We study P4/n CsCa4ClO4, whose ML-estimated compression modulus is 38.7 GPa.
Students should remember that W6CrNa9O24 [R-3c] has an ML-estimated compression modulus of 58 GPa.
# ML-estimated bulk modulus of NiCdO4: 110 GPa
> what's the room-temperature ML-estimated bulk modulus of Ga2CaBa2As4?
53 gigapascals
YbCaBO4 -> ML-estimated bulk modulus B: 110 GPa
Update: Ag3NiCoTi4 ML-estimated incompressibility is 128 GPa.
Ta2HO6    ML-estimated modulus of compression    110 GPa
Ce2.4Nd0.6InN0.91O0.05 is described by an ML-estimated bulk modulus B of 74 GPa.
ErAlFe2 (Pmma) / ML-estimated bulk modulus / 113 GPa